Properties predicted by machine learning (not calculations):

Within ML-r2SCAN+rVV10, K2Sc2TeS6 (C2/m) is found to have a formation enthalpy of -1.48 eV atom⁻¹.